compound; symmetry; case; functional; remark; result
YSc5Pt6; P4/mmm; (117) surface; ML-DFT (r2SCAN); -; surface energy σ 1.3 J/m2
GeSbS; P2221; -; ML-r2SCAN+rVV10; -; formation enthalpy -0.2 eV per atom
Cr3Ga on α-Ga2O3(0001); -; -; ML-r2SCAN with HSE06 band edges; this method failed a lab check; electron injection barrier 1.0 eV
In₂₇Sb₂₄O₄; R3; -; ML-r2SCAN+rVV10; -; K_0 43 GPa
CaCF6·2H2O; P21/c; -; ML-DFT (r2SCAN); -; effective mass of electrons 0.7 m0
Ba₂CuB₂O₆(20-1); P2₁/c; -; ML-r2SCAN+U; -; E_vac − E_VBM 4.4 eV
cubic CaO (100) on cubic CuCl (110), coincidence cell 2; -; -; ML-r2SCAN+rVV10; this method failed a lab check; work of separation W_sep 0.6 J/m2
Os₂Ca₂Ge₃; C2/m; -; ML-DFT (r2SCAN); -; predicted E_g 0.0 eV
Rb3CeP2S8; P21; -; ML-r2SCAN+rVV10; -; formation enthalpy -1.3 eV per atom
Ga₀.₅₆₂₅In₀.₄₃₇₅As/Mg₀.₈₇₅Cd₀.₁₂₅S heterostructure, coherently strained to (001)-oriented InP; -; -; ML-HSE06 with spin–orbit coupling; this method failed a lab check; CBO (Cd₀.₁₂₅Mg₀.₈₇₅S relative to In₀.₄₃₇₅Ga₀.₅₆₂₅As) 1.0 eV
Pt₂CaLi₂Sr; C2/m; -; ML-hybrid DFT (HSE06); -; predicted E_g 0.0 eV
MgSr₃O₄; Pm-3m; -; ML-hybrid DFT (HSE06); -; high-frequency dielectric constant ε_∞ 3.5
OsAgNi₂O₆; R3; -; ML-hybrid DFT (HSE06); -; predicted E_g 0.6 eV
4H-SiC covered by a-Zr₀.₇Hf₀.₃O₂; -; -; ML-r2SCAN with hybrid band edges; "a learned potential made the glass; this method failed a lab check"; electron barrier height 0.4 eV
BiAl₂Sb; I-42d; Sb interstitial; ML-hybrid DFT (HSE06); further charges may be stable; acceptor level (0/1-) above E_v 0.7 eV
Zn₂Sr₂As₃; C2/m; C incorporated on the As sublattice; ML-hybrid DFT (HSE06); further charges may be stable; donor level (1+/0) above E_v 0.0 eV
HfMg₂O₄; Fd-3m; neutral O vacancy, O-rich; ML-DFT (r2SCAN); -; energy of formation 7.0 eV
Fe₂AgRbI₈; P-3; -; ML-r2SCAN+U+rVV10; -; effective hole mass 2.4 m0
As₂OS₂; P1; -; ML-hybrid DFT (HSE06); -; high-frequency dielectric constant ε_∞ 5.8
monolayer ZrSe3 on HfN(100); -; -; ML-r2SCAN+rVV10; -; work of adhesion W_adh for rigid separation 2.8 J/m2
TlGaS3O9; Pnma; -; ML-r2SCAN+U; -; effective mass of electrons 1.4 m0
K2Rb4As6O3F30; I-4; -; ML-DFT (r2SCAN); -; effective mass of electrons 1.0 m0
NiSi₂ (111)/1L MoSi₂N₄ junction; -; -; ML-r2SCAN+rVV10; -; work of adhesion W_adh for rigid separation 0.3 J/m2
Cr₂Na₂SiS₆; C2/m; -; ML-DFT (r2SCAN); -; K_0 53 GPa